{"formula": "MoTe2O7", "sg": "P-1", "xc": "ML-r²SCAN", "electron polaron mass [m_e]": 5.6}
{"formula": "F-samarium disilicate", "xc": "ML-r²SCAN", "electron polaron mass [m_e]": 1.46}
{"formula": "BaYCuSe3", "sg": "Cmcm", "xc": "ML-r²SCAN", "electron polaron mass [m_e]": 0.77}
{"formula": "Ba11(CN2)2N6", "sg": "P4_2/mnm", "xc": "ML-r²SCAN", "electron polaron mass [m_e]": 1.12}
{"formula": "K2Sn2O3", "sg": "I213", "xc": "ML-r²SCAN", "electron polaron mass [m_e]": 1.03}
{"formula": "ordered K0.8Na1.2SeO3", "sg": "P2_1/c", "xc": "ML-r²SCAN", "electron polaron mass [m_e]": 8.5}
{"formula": "CaLa2Si3Te3Se7", "sg": "I-42d", "xc": "ML-r2SCAN+rVV10 and r2SCAN", "electron polaron mass [m_e]": 2.62}
{"formula": "SrCaZnN2", "sg": "I4mm", "xc": "ML-r²SCAN", "electron polaron mass [m_e]": 1.09}
{"formula": "ordered CuIn0.5Al0.5TeS", "sg": "C2", "xc": "ML-r²SCAN", "electron polaron mass [m_e]": 0.147}
{"formula": "SrLaMgTaO6", "sg": "Pc", "xc": "ML-r²SCAN", "electron polaron mass [m_e]": 6.3}
{"formula": "Ba4Ac3LaN4O4", "sg": "I4mm", "xc": "ML-r²SCAN", "electron polaron mass [m_e]": 0.68}
{"formula": "Pd(SeO4)2", "sg": "C2/m", "xc": "ML-r2SCAN+rVV10 and r2SCAN", "electron polaron mass [m_e]": 3.22}
{"formula": "CsTl2InF6", "sg": "R-3m", "xc": "ML-r²SCAN", "electron polaron mass [m_e]": 2.63}
{"formula": "ordered CuGa0.5Al0.5SeS", "sg": "C2", "xc": "ML-r²SCAN", "electron polaron mass [m_e]": 0.186}
{"formula": "magnesium selenide", "sg": "F-43m", "xc": "ML-r2SCAN+rVV10 and r2SCAN", "electron polaron mass [m_e]": 0.238}
{"formula": "ordered In0.4Al0.6As", "sg": "Imm2", "xc": "ML-r²SCAN", "electron polaron mass [m_e]": 0.119}